Estimates from a network trained on simulations for real and hypothetical materials

- NbIn<sub>14</sub>Ga<sub>6</sub>Hg<sub>3</sub>Pt<sub>18</sub>Rh<sub>6</sub> [Cm]: ML-r2SCAN atomization energy per atom 4.5 eV per atom
- Sr<sub>4</sub>AgAl [P4/mmm]: ML-r2SCAN atomization energy per atom 2.4 eV per atom
- CsTc(WO<sub>4</sub>)<sub>2</sub> [R-3]: ML-r2SCAN atomization energy per atom 5.9 eV per atom
- YGaH [Cmcm]: ML-r2SCAN atomization energy per atom 3.8 eV per atom